ML-r2SCAN meta-GGA predicts that orthorhombic GaAl₃Ru₄ in Pmmm, orthorhombic has a reflectivity at the bottom of the spectral dip of 23.1 %.